Values estimated by a neural network for real and hypothetical materials:

Calculations on Cs3 In3 Sb1 Te5 [P6₃22, No. 182] with ML-r2SCAN+rVV10 yield an electron effective mass m* of 1.14 m_e.
Calculations on In7 Ir1 O8 V1 [F-43m, No. 216] with ML-r2SCAN meta-GGA yield an electron effective mass m* of 0.29 m_e.
Calculations on H6 O1 S1 Ti1 Y2 [P-1, No. 2] with ML-r2SCAN+rVV10 yield an electron effective mass m* of 1.73 m_e.
With ML-HSE06 with spin-orbit coupling where it matters, we obtain for MgGa2O4 [Pnma] (carriers: electrons) an electron effective mass m* of 0.30 m_e.
Calculations on Ba1 Ca2 O3 [P-3m1, No. 164] with ML-r2SCAN meta-GGA yield an electron effective mass m* of 0.59 m_e.
With ML-r2SCAN meta-GGA, we obtain for F4 K3 Rb1 [Cmmm, No. 65] an electron effective mass m* of 0.52 m_e.
Calculations on Hf2 Lu2 O7 [Fd-3m, No. 227] with ML-r2SCAN meta-GGA yield an electron effective mass m* of 0.55 m_e.
With ML-r2SCAN+rVV10, we obtain for C14H24Gd6O12S2Zn [P-1] an electron effective mass m* of 25.4 m_e.
Calculations on Br4 Cs3 Tl1 [P2/c, No. 13] with ML-r2SCAN+rVV10 yield an electron effective mass m* of 0.74 m_e.
With ML-r2SCAN+rVV10, we obtain for CsPbNaCl6 [P-31c] an electron effective mass m* of 2.26 m_e.
With ML-r2SCAN meta-GGA, we obtain for Co2 O7 V2 [C2/c, No. 15] an electron effective mass m* of 5.4 m_e.
With ML-r2SCAN+rVV10, we obtain for La3 Na4 S8 Y1 [R-3m, No. 166] an electron effective mass m* of 0.67 m_e.
Calculations on ZnIn2GeP4 [I-42m] with ML-HSE06 with spin-orbit coupling where it matters, over all directions yield an electron effective mass m* of 0.149 m_e.
Calculations on Cr1 Cu1 O4 [Imma, No. 74] with ML-r2SCAN+rVV10 yield an electron effective mass m* of 5.1 m_e.
With ML-r2SCAN meta-GGA, we obtain for As2 Mg2 Zn1 [Ibam, No. 72] an electron effective mass m* of 0.29 m_e.
With ML-r2SCAN, without spin-orbit coupling, over all directions, we obtain for MgZnCd2O4 [P3m1] an electron effective mass m* of 0.203 m_e.
Calculations on CuMnWO5F [Pna21] with ML-r2SCAN+U yield an electron effective mass m* of 3.3 m_e.
With ML-r2SCAN+rVV10, we obtain for Br6 Cs1 Ta1 [R-3, No. 148] an electron effective mass m* of 2.13 m_e.
Calculations on Ra2GdFeCu3O8 [Cmmm] with ML-r2SCAN+U yield an electron effective mass m* of 1.10 m_e.
With ML-r2SCAN+rVV10, we obtain for Ge4 Se9 [Pbcm, No. 57] an electron effective mass m* of 0.80 m_e.
With ML-r2SCAN meta-GGA, we obtain for Nb4 O23 Sr13 [C2, No. 5] an electron effective mass m* of 2.50 m_e.
With ML-r2SCAN+U, we obtain for Co1 Mn4 O8 [R-3m, No. 166] an electron effective mass m* of 1.57 m_e.
Calculations on KB3S2H12 [Cmcm] with ML-r2SCAN meta-GGA yield an electron effective mass m* of 1.08 m_e.
With ML-r2SCAN meta-GGA, we obtain for Cl1 Ge2 Nd3 O8 [C2/m, No. 12] an electron effective mass m* of 0.51 m_e.